Estimated by a model fitted to DFT

Q: What does ML-predicted HSE06 give for La occupying one Zr site next to the Cd_Zr substitutional defect in monoclinic ZrO2?
A: The binding energy for E_F pinned at the conduction band's bottom is -0.15 eV.

Q: What does ML-HSE06 give for the 1NN complex of a single F atom replacing Si with the Cr interstitial in c-Si?
A: The binding energy evaluated at the conduction band's bottom is 2.03 eV.

Task: estimate the ML-estimated HSE06 result for a complex of one Ga atom in place of a host O atom and Na on the Ge sublattice at nearest-neighbour separation in rutile GeO2.
Answer: binding energy of the pair in charge state +4 5.67 eV

Q: What does ML-predicted HSE06 give for substitutional chlorine on the nitrogen sublattice paired with oxygen at a nitrogen site in w-AlN?
A: The binding energy of the neutral pair is 1.09 eV.

Task: estimate the estimated HSE06 result for a single Ni atom replacing In directly beside Na at a site normally held by Ga in CuAu-I ordered InGaAs2 (an ordered alloy).
Answer: complex binding energy for total charge -2 0.23 eV

Task: estimate the ML-estimated HSE06 result for the first-neighbour pair formed by N occupying one O site and the K_Mg substitutional defect in MgO [Fm-3m].
Answer: binding energy (positive if they attract) (K_Mg(-1) + N_O(0) → K_Mg–N_O(-1)) 0.34 eV

Task: estimate the ML-HSE06 result for Se on the As sublattice paired with substitutional Y on the Ga site at nearest-neighbour distance in zinc-blende GaAs.
Answer: association energy for Se_As(+1) + Y_Ga(0) → Se_As–Y_Ga(+1) 0.21 eV

Task: estimate the estimated HSE06 result for a Ni atom occupying an Al site beside a Ca_Al substitution in alpha-Al2O3 [R-3c].
Answer: binding energy (positive if they attract) (between neutral defects) 1.02 eV

Task: estimate the ML-estimated HSE06 result for the first-neighbour pair formed by the F interstitial and a single Al atom replacing Hf in HfZrO4 [Pc] (an ordered alloy).
Answer: binding energy (positive if they attract) (Al_Hf(0) + F_i(0) → Al_Hf–F_i(0)) 1.48 eV

Q: What does ML-predicted HSE06 give for a complex of manganese at an indium site and an extra, interstitial chlorine atom in bixbyite In2O3?
A: The binding energy (positive if they attract) (Mn_In(+1) + Cl_i(+1) → Mn_In–Cl_i(+2)) is -0.08 eV.

Task: estimate the ML-estimated HSE06 result for Cl on the P sublattice in the first coordination shell of K substituting for In in zinc-blende InP.
Answer: E_B (neutral) 3.37 eV

Task: estimate the surrogate HSE06 result for the nearest-neighbour pair of the Cu interstitial and substitutional Ta on the Ga site in zinc-blende GaSb [F-43m].
Answer: complex binding energy, Ta_Ga(0) + Cu_i(+1) → Ta_Ga–Cu_i(+1) 0.19 eV